Output of a DFT surrogate for known or invented materials (not first-principles results)

Within ML-r2SCAN meta-GGA, a-HfO<sub>2</sub> covered by largely disordered LuZr (remark: a learned potential made the glass) is found to have an unrelaxed interfacial separation energy per unit area of 4.42 J/m2. the SrHfO<sub>3</sub>/NaTaO<sub>3</sub> heterojunction grown on KTaO<sub>3</sub>(001) was studied in an ML model of a dielectric-dependent hybrid with spin–orbit coupling (remark: this method failed a lab check), where its electron barrier from SrHfO<sub>3</sub> into NaTaO<sub>3</sub> equals -1.99 eV. an amorphous SiO<sub>2</sub>/HfO<sub>2</sub> gate stack with 75% Ca–25% Ce oxide dipole layer was studied in ML-r2SCAN meta-GGA (remark: a learned potential made the glass; this method failed a lab check; the HfO2 is largely crystalline), where its V<sub>th</sub> shift equals -0.752 V. AgAlY<sub>4</sub>Se<sub>8</sub> [C2/c, monoclinic] (at a temperature of 300 K) was studied in ML-r2SCAN meta-GGA, where its lattice thermal conductivity κ<sub>pure</sub> of isotopically pure material equals 0.82 W/(m K). Within ML-r2SCAN meta-GGA, MgZr<sub>2</sub>Al<sub>3</sub>(131) [Cmmm, orthorhombic] is found to have a vacuum work function of 4.12 eV. Within ML-r2SCAN meta-GGA, Be<sub>5</sub>CdS<sub>6</sub>(10-10) [P31m, trigonal] is found to have an ionization potential (IP) of 6.32 eV. Within ML-r2SCAN with hybrid band edges, the a-P<sub>0.9</sub>Lu<sub>0.1</sub>O<sub>2.4</sub>/Ge insulator-semiconductor interface (remark: a learned potential made the glass; this method failed a lab check) is found to have a CBO (barrier for electrons) of 4.70 eV. Within ML-r2SCAN meta-GGA, Re2AuTi [P-4m2] is found to have a ΔE<sub>f</sub> of -0.13 eV/atom. Within ML-r2SCAN with HSE06 band edges, a substitutional Si impurity at the B site (SiB) in Ga<sub>3</sub>BO<sub>6</sub> [P-1, triclinic] (under the most favorable growth conditions for the defect) (remark: further charges may be stable) is found to have a formation energy for E<sub>F</sub> in the middle of the band gap of 0.01 eV. Within ML-r2SCAN+rVV10, BaNa<sub>2</sub>GeTe<sub>3</sub>S [P1, triclinic] is found to have a modulus of rigidity (G) of 10.7 GPa. manganese orthosilicate(111) [Pbam, orthorhombic] (from the bulk band edges) was studied in ML-r2SCAN+U, where its ionization potential (IP) equals 4.54 eV. Within ML-r2SCAN meta-GGA, CuTi<sub>35</sub>N<sub>36</sub>(102) [P4/mmm, tetragonal] is found to have a vacuum work function of 2.98 eV.